Learned estimates of DFT results for materials that may not exist.

TmPtSn(11-21) (P-62m, No. 189) | ML-r2SCAN | tensile surface stress averaged over directions 1.72 N/m
Ga2SiO5 (Pnnm), (011) surface | ML-r2SCAN | tensile surface stress averaged over directions -0.16 N/m